Estimated by a model fitted to DFT

{"formula": "Nb(110) on MgB2(10−11) (aluminium diboride structure)", "xc": "estimated r2SCAN+rVV10", "remark": "this method has passed no lab check, and failed one on pairs that react", "work of separation [J/m²]": 3.74}
{"formula": "CuI (110) (F-43m) with a Ba3In2O6 (001) (I4/mmm) overlayer", "xc": "estimated r2SCAN+rVV10", "work of separation [J/m²]": 0.5}
{"formula": "P6/mmm NbB2(11-20) on P-1 HfZrO4(001) [baddeleyite (001)]", "xc": "estimated r2SCAN+rVV10", "remark": "this method failed a lab check: work of separation", "work of separation [J/m²]": 1.81}
{"formula": "P6/mmm SrPd5(0001) on Pm-3m TmIn3(111)", "xc": "estimated r2SCAN+rVV10", "work of separation [J/m²]": 3.46}
{"formula": "Re(0001) on SnO2-ended BaSnO3(001) (cubic perovskite structure)", "xc": "estimated r2SCAN+rVV10", "remark": "this method failed a lab check: a work of adhesion's change between two substrates", "work of separation [J/m²]": 2.29}
{"formula": "P-43m Cu3TaS4(110) on R3c BiAlO3(11-20)", "xc": "estimated r2SCAN+rVV10", "work of separation [J/m²]": 1.08}
{"formula": "Li2S (110) (Fm-3m) with an YGe (001) (Cmcm) overlayer", "xc": "estimated r2SCAN+rVV10", "remark": "this method failed a lab check: work of separation", "work of separation [J/m²]": 0.95}
{"formula": "Ba2NF (0001) (R-3m) with a ScAl3 (100) (Pm-3m) overlayer", "xc": "estimated r2SCAN+rVV10", "remark": "this method failed a lab check: work of separation", "work of separation [J/m²]": 1.05}